TiAl(101) on Mo2N(101) (anti-anatase structure) | ML-r2SCAN+rVV10 (remark: this method failed a lab check) | work of separation: 4.19 J/m²
Na(110) on YTaO4(−111) (M′-fergusonite structure) | ML-r2SCAN+rVV10 (remark: this method failed a lab check) | work of separation: 0.53 J/m²
La2SiO5(−101)–Al(111) interface | ML-r2SCAN+rVV10 (remark: this method failed a lab check) | work of separation: 0.93 J/m²
LaInO3(010)–Au(111) interface | ML-r2SCAN+rVV10 (remark: this method failed a lab check) | work of separation: 1.47 J/m²
Y2SiO5(−111)–CuPd(110) interface | ML-r2SCAN+rVV10 (remark: this method failed a lab check) | work of separation: 1.17 J/m²
Ta2C(01−11)–Pt(001) interface | ML-r2SCAN+rVV10 (remark: this method failed a lab check) | work of separation: 5.07 J/m²
Mo-ended Mo2B(001)–Pb(111) interface | ML-r2SCAN+rVV10 (remark: this method failed a lab check) | work of separation: 2.60 J/m²
Al-ended Nb2AlC(0001)–Re(0001) interface | ML-r2SCAN+rVV10 (remark: this method failed a lab check) | work of separation: 4.51 J/m²
Rh(111) on Ta-ended Ta2B(001) (CuAl2 structure) | ML-r2SCAN+rVV10 (remark: this method failed a lab check) | work of separation: 6.14 J/m²
C-ended W2C(110)–Zn(0001) interface | ML-r2SCAN+rVV10 (remark: this method failed a lab check) | work of separation: 1.76 J/m²
corundum-structured Al2O3(11−20)–CuPd(110) interface | ML-r2SCAN+rVV10 (remark: this method failed a lab check) | work of separation: 1.31 J/m²
Ni2B(112)–Mo(110) interface | ML-r2SCAN+rVV10 (remark: this method failed a lab check) | work of separation: 4.84 J/m²